Estimated by a model fitted to DFT

According to surrogate HSE06, Ag on the C site next to interstitial N in C (space group Fd-3m) has a defect-pair binding energy for Ag_C(0) + N_i(+1) → Ag_C–N_i(+1) of 3.47 eV.

According to estimated HSE06, substitutional In on the Hf site and the Ta-on-Hf substitution side by side in HfZrO4 (space group Pc) (an ordered alloy) has a defect-pair binding energy for In_Hf(0) + Ta_Hf(+1) → In_Hf–Ta_Hf(+1) of 0.1 eV.

At the estimated HSE06 level, a Sn atom occupying a Zn site beside Sc at a Zn site in wurtzite ZnO shows a E_B (neutral) of 0.06 eV.

At the estimated r2SCAN level, O-site As with an adjacent O vacancy carrying total charge -1 in HfO2 (monoclinic) shows a migration barrier of 3.43 eV.